Machine-learning estimates, not calculations

{"formula": "Bi2TeO5(100) (Aem2)/Cs2O(10-14) (R-3m)", "xc": "estimated r2SCAN+rVV10", "separation work [J/m^2]": 0.41}
{"formula": "LiPd(0001) (P-6m2)/LiPb(01-12) (R-3m)", "xc": "estimated r2SCAN+rVV10", "separation work [J/m^2]": 2.13}
{"formula": "Li2AgSb(100) (F-43m)/NiO(100) (Fm-3m)", "xc": "estimated r2SCAN+rVV10", "separation work [J/m^2]": 1.06}
{"formula": "K2PtCl4(111) (P4/mmm)/NaTmS2(10-14) (R-3m)", "xc": "estimated r2SCAN+rVV10", "separation work [J/m^2]": 0.34}
{"formula": "P63/mmc CuS(0001) on R-3m Bi2Te3(0001)", "xc": "estimated r2SCAN+rVV10", "remark": "this method failed a lab check: work of separation", "separation work [J/m^2]": 0.56}
{"formula": "ZrGe(110) (Pnma)/LuMg(100) (Pm-3m)", "xc": "estimated r2SCAN+rVV10", "separation work [J/m^2]": 2.62}
{"formula": "La(001) on Ta-ended TaN(10−12) (tungsten carbide structure)", "xc": "estimated r2SCAN+rVV10", "remark": "this method has passed no lab check, and failed one on pairs that react", "ideal work of separation (W_sep) [J/m^2]": 2.71}
{"formula": "HfN(110)–Cu(001) interface", "xc": "estimated r2SCAN+rVV10", "remark": "this method has passed no lab check, and failed one on pairs that react", "ideal work of separation (W_sep) [J/m^2]": 3.02}
{"formula": "Cr(110) (Im-3m)/HfO2(111) (Fm-3m)", "xc": "estimated r2SCAN+rVV10", "remark": "this method failed a lab check: work of separation", "separation work [J/m^2]": 1.76}
{"formula": "PdSi(011)–Cu(001) interface", "xc": "estimated r2SCAN+rVV10", "remark": "this method has passed no lab check, and failed one on pairs that react", "ideal work of separation (W_sep) [J/m^2]": 2.8}
{"formula": "Fm-3m PtSn2(111) on P-3m1 Ni2In3(0001)", "xc": "estimated r2SCAN+rVV10", "separation work [J/m^2]": 2.19}
{"formula": "Ru7B3(10-10) (P6_3mc)/IrF3(10-14) (R-3c)", "xc": "estimated r2SCAN+rVV10", "remark": "this method failed a lab check: work of separation", "separation work [J/m^2]": 3.25}
{"formula": "Fm-3m Rb2TeCl6(111) on R-3m GeSb2Te4(0001)", "xc": "estimated r2SCAN+rVV10", "separation work [J/m^2]": 0.22}
{"formula": "Mo2N(101)–Ru(0001) interface", "xc": "estimated r2SCAN+rVV10", "remark": "this method has passed no lab check, and failed one on pairs that react", "ideal work of separation (W_sep) [J/m^2]": 4.31}
{"formula": "P-6m2 NbN(10-12) on Pm-3m TbZn(100)", "xc": "estimated r2SCAN+rVV10", "separation work [J/m^2]": 4.06}
{"formula": "CsS(011) (Immm)/CaSO4(100) (Cmcm)", "xc": "estimated r2SCAN+rVV10", "separation work [J/m^2]": 0.31}